Rough figures, taken from calculations and perturbed at random.

With the approximate r2SCAN functional, the unrelaxed interfacial separation energy per unit area for Nb3Zr on amorphous Al2O3 (remark: a learned potential made the glass) works out to 2.90 J/m^2.
Question: For the 1L-WSi₂N₄/NiTe₂ interface, what is the unrelaxed separation energy per unit area in approximate r2SCAN+rVV10? Answer: 0.2 J/m^2.
If approximate r2SCAN+rVV10 is used for the 1L-PtSe₂/PtTe₂ interface, the resulting unrelaxed separation energy per unit area is about 0.52 J/m^2.
The approximate r2SCAN prediction for the unrelaxed interfacial separation energy per unit area of Mo3Sr on amorphous HfO2 (remark: a learned potential made the glass) is 2.55 J/m^2.
In approximate r2SCAN, the unrelaxed interfacial separation energy per unit area associated with the a-HfSiO₄–Ag interface (remark: a learned potential made the glass) is 0.2 J/m^2.
For reference, the approximate r2SCAN+rVV10 unrelaxed separation energy per unit area for the 1L-antimonene/HfTe₂ interface is 0.22 J/m^2.
